Calculated results with some random noise added

formula; space group; system; method; remark; result
θ-alumina; C2/m, #12; interstitial Ni diffusion, neutral; approximate r2SCAN; -; migration barrier (along [0 1 0]) 0.72 eV
tetragonal zirconia; P4_2/nmc, #137; interstitial Cl diffusion, +1 charge state; approximate r2SCAN; "r2SCAN's barrier changed by -1.27 eV from the smaller supercell to the larger, so it may not be converged in the cell's size; With this defect the whole of the smaller supercell can distort from the tetragonal structure, and fall in r2SCAN by 1.2 eV"; migration barrier (within the (0 0 1) plane) 1.57 eV